Estimated by a model fitted to DFT

Calculations on Pr2O2Te(101) covered by KErS2(0001) with ML-r²SCAN+rVV10 yield a work of separation of 1.1 J/m².
Calculations on InTe(100) covered by ZrGe(010) with ML-r²SCAN+rVV10 yield a work of separation of 1.37 J/m².
Calculations on R-3c GaF3(10-14) on Immm Na2PtO2(001) with ML-r²SCAN+rVV10 yield a work of separation of 0.96 J/m².
Calculations on Pnma HfSi(210) on P4/mmm NbIr(110) with ML-r²SCAN+rVV10 yield a work of separation of 4.15 J/m².
Calculations on Fd-3m ZnAl2S4(100) on Fm-3m NaH(100) with ML-r²SCAN+rVV10 yield a work of separation of 0.27 J/m².
With ML-r²SCAN+rVV10, we obtain for Hf(0001) covered by ThNi2(0001) a work of separation of 4.83 J/m².
Calculations on cubic CdSe(110) covered by Na2Se(111) with ML-r²SCAN+rVV10 yield a work of separation of 0.37 J/m².
Calculations on Fm-3m HfB12(100) on Fm-3m Ir(100) with ML-r²SCAN+rVV10 yield a work of separation of 6.26 J/m².
With ML-r²SCAN+rVV10, we obtain for AgCoO2(10-10) covered by Ni(111) (remark: this method failed a lab check: work of separation) a work of separation of 2 J/m².
Calculations on Fm-3m Ir(110) on P63/mmc C(0001) with ML-r²SCAN+rVV10 yield a work of separation of 0.85 J/m².
Calculations on PtSi(100) covered by Mo3Ga(111) with ML-r²SCAN+rVV10 yield a work of separation of 4.54 J/m².
With ML-r²SCAN+rVV10, we obtain for Pm-3m YbIn(110) on I4/mmm Sr2TiO4(001) (remark: this method failed a lab check: work of separation) a work of separation of 0.84 J/m².